triclinic Ag4PdF7 [P1]
functional: ML-r²SCAN
hole mass: 6.4 m_e

triclinic Sb4Te2S3 [P-1]
functional: ML-r²SCAN+rVV10
hole mass: 0.276 m_e

LaPrYInO6 [R-3m]
functional: ML-r²SCAN
hole mass: 1.61 m_e

Li2Sr2MoO6 [C2/m]
functional: ML-r²SCAN
hole mass: 2.42 m_e

orthorhombic Ba6Zr2TiGe3O18 [Pmma]
functional: ML-r²SCAN
hole mass: 2.96 m_e

monoclinic NiMn(PO4)2 [P21/m]
functional: ML-r²SCAN+U
hole mass: 3.9 m_e

HgH14C10S2N10 [P42/m]
functional: ML-r²SCAN+rVV10
hole mass: 5.6 m_e

triclinic TlHfU2O8 [P-1]
functional: ML-r²SCAN
hole mass: 22.7 m_e

CuIrS2 [P21/m]
functional: ML-r²SCAN
hole mass: 1.07 m_e

monoclinic Ra2LaVO6 [P2/c]
functional: ML-r²SCAN
hole mass: 3.05 m_e

IrFeS3 [P-42m]
functional: ML-r²SCAN+U
hole mass: 1.67 m_e

TiSnMoO7 [P-1]
functional: ML-r²SCAN+rVV10
hole mass: 4.3 m_e

monoclinic Tl4ZrTi2O8 [C2/m]
functional: ML-r²SCAN
hole mass: 1.13 m_e

monoclinic Rb7LiZrBr4Cl8 [Cc]
functional: ML-r²SCAN+rVV10
hole mass: 16.3 m_e

monoclinic CsK2RbTl4F8 [P2/m]
functional: ML-r²SCAN+rVV10
hole mass: 2.12 m_e

triclinic NiC2O4·3H2O [P-1]
functional: ML-r²SCAN+rVV10
hole mass: 8.3 m_e